Task: estimate the ML-r2SCAN result for LiNb3O8 in Cmcm, No. 63.
Answer: vibrational part of the static dielectric constant 13.3

Q: What does ML-r2SCAN give for SrMnH9 in P63/mmc?
A: The me* in the ab plane is 1.51 m0.

Q: What does ML-r2SCAN give for La8PdAu2 in C2/m, No. 12?
A: The sound velocity vT (shear mode) is 1.42 km/s.

Task: estimate the ML-r²SCAN+rVV10 result for Tm6PdSb2 in P-62m, No. 189 (remark: 4f levels left out).
Answer: estimated electronic band gap Eg with SOC included 0.00 eV

Q: What does ML-r²SCAN+rVV10 give for Cu3SbS4 in Pmn21?
A: The density of states at the Fermi level is 0.0202 per eV per atom.

Task: estimate the ML-r2SCAN result for Rb2Al2Co3H2S12 in R3, No. 146 (T = 300 K).
Answer: median phonon group velocity (heat-carrying modes) 2.11 km/s

Q: What does ML-r2SCAN give for HfMn2B2 in I4/mmm?
A: The C12 is 136 GPa.

Task: estimate the ML-r2SCAN result for CaP2 in P2_1/c, No. 14.
Answer: ν 0.255

Task: estimate the ML-r2SCAN result for a neutral zinc vacancy in La2Ag6Zn in P-3m1, No. 164 (zinc chemical potential at its upper limit).
Answer: formation energy without structural relaxation 1.10 eV

Q: What does ML-r²SCAN+rVV10 give for CuAu(101) bonded to Y2Si2O7(111) (thortveitite structure)?
A: The vertical distance across the interface is 2.05 Å.

Task: estimate the ML-DD-r²SCANH with spin-orbit coupling result for Sb2Ge2O7 in P-1, No. 2.
Answer: offset of the lowest direct gap above the band gap computed with DD-r²SCANH 0.140 eV

Q: What does ML-r2SCAN give for Mn2CoAlS4 in P-1, No. 2 (T = 300 K)?
A: The lattice thermal conductivity κL for 100 nm grains is 2.53 W m-1 K-1.

Q: What does ML-r2SCAN give for Ta2Al5Cr3Rh6 in R-3m, No. 166?
A: The ε2^inter(1 eV) is 31.7.

Q: What does ML-r2SCAN give for Sc3MgSb in Pm-3m, No. 221?
A: The vibrational free energy at 100 K is 26.7 meV atom⁻¹.

Task: estimate the ML-r2SCAN result for MgSn8B6Ir15Pt2 in P63/m.
Answer: N(EF) including spin-orbit coupling 0.253 per eV per atom

Q: What does ML-r²SCAN+U give for La2Sc6CoO13 in P-1, No. 2?
A: The largest atomic magnetic moment is 2.59 Bohr magnetons.